Predictions of a model fitted to DFT for real and hypothetical materials (not calculations)

Interstitial H in Ga3AlP4 (I-42m) was studied in an ML model of the study of a defect (r2SCAN, against HSE06's band edges) (remark: further charges may be stable), where its defect's formation energy in mid-gap, under the growth that favours it equals 2.21 eV.
amorphous As oxynitride with 40% N was studied in ML-HSE06 (remark: a learned potential made the glass), where its estimated gap with tail states equals 3.12 eV.
NaLi2PTe4 (P-1) was studied in ML-r2SCAN, where its electronic permittivity by r2SCAN equals 6.71.
Within ML-r2SCAN+rVV10 with HSE06 band edges, Nb (110) in contact with SnO<sub>2</sub> (101) is found to have an electron barrier of -0.33 eV.
KSrMoO<sub>2</sub>F<sub>4</sub> (Cm, No. 8) was studied in ML-PBEsol, where its formation energy equals -2.90 eV per atom.
Within ML-r2SCAN and r2SCAN+rVV10, CdCa<sub>4</sub>S<sub>5</sub> (R3m, No. 160) is found to have a static dielectric constant of 6.9.
MoPd9Au2 (P4/mmm) was studied in ML-r2SCAN, where its shear modulus equals 60 GPa.
Within ML-r2SCAN+rVV10 with HSE06 band edges, a cubic HfN (100)/cubic YNiBi (110) stack (remark: this method failed a lab check) is found to have an electron barrier of 0.28 eV.